Surrogate-model predictions

estimated r2SCAN+rVV10 gives hexagonal magnesium diboride (10-11)/tetragonal lead titanate (100) (remark: this method failed a lab check: work of separation) a work of separation of 1.76 J m-2.

estimated r2SCAN+rVV10 predicts that orthorhombic Ta5B6(010)/cubic gallium arsenide (110) (remark: this method failed a lab check: work of separation) has a work of separation of 2.05 J m-2.

estimated r2SCAN+rVV10 gives cubic copper(110)/tetragonal Ba2TiSi2O8(110) (remark: this method failed a lab check: work of separation) a work of separation of 1.26 J m-2.

estimated r2SCAN+rVV10 predicts that cubic niobium(111)/hexagonal yttrium fluorosulfide (0001) (remark: this method failed a lab check: work of separation) has a work of separation of 1.3 J m-2.

estimated r2SCAN+rVV10 predicts that orthorhombic dicalcium silicide (100)/hexagonal Al5C3N(0001) has a work of separation of 0.74 J m-2.

estimated r2SCAN+rVV10 predicts that P63mc MoN(11-20) on P63/mmc V2GaC(0001) has a work of separation of 5.09 J m-2.

estimated r2SCAN+rVV10 predicts that cubic MgAg(110)/orthorhombic hafnium monosilicide (001) has a work of separation of 2.2 J m-2.

estimated r2SCAN+rVV10 gives tungsten(100) [Im-3m]/trigonal Co2AlSi2(11-20) a work of separation of 4.45 J m-2.

estimated r2SCAN+rVV10 gives Al(111) on GeO2(110) (rutile structure) (remark: this method failed a lab check: a work of adhesion's change between two substrates) a work of separation of 1.46 J m-2.

estimated r2SCAN+rVV10 predicts that rhodium(111) on top of niobium disilicide (11−21) (remark: this method has passed no lab check, and failed one on pairs that react) has a work of separation of 5.21 J m-2.

estimated r2SCAN+rVV10 gives titanium disilicide (001) [Fddd]/cubic lanthanum dihydride (111) a work of separation of 1.93 J m-2.

estimated r2SCAN+rVV10 gives tetragonal pentamolybdenum trisilicide (110)/cubic Pd3Sn(110) a work of separation of 3.87 J m-2.

estimated r2SCAN+rVV10 gives tetragonal yttrium tetraboride (100)/rhombohedral KNdS2(0001) (remark: this method failed a lab check: work of separation) a work of separation of 1.11 J m-2.

estimated r2SCAN+rVV10 predicts that cubic zinc diselenide (100)/hexagonal SrCuAs(10-10) has a work of separation of 0.82 J m-2.

estimated r2SCAN+rVV10 gives cubic calcium(110)/hexagonal InGaO3(11-20) (remark: this method failed a lab check: work of separation) a work of separation of 2.88 J m-2.

estimated r2SCAN+rVV10 predicts that Cmc21 K2Se3(110) on P63/mmc BN(0001) has a work of separation of 0.22 J m-2.